Output of a DFT surrogate for possibly hypothetical materials.

tetragonal Ag3Ba2Rh4Sn in P-4m2, no. 115 by ML-r²SCAN -> reflectance at 633 nm 55.0 %
Cu3Ni2In in P2/c by ML-r²SCAN -> reflectance at 633 nm 61.3 %
orthorhombic Ag2Au2O12RhTi4 in Pnma, no. 62 by ML-r2SCAN+U -> reflectance at 633 nm 25.1 %
tetragonal HfMg5Ni in P4/mmm, no. 123 by ML-r²SCAN -> reflectance at 633 nm 58.1 %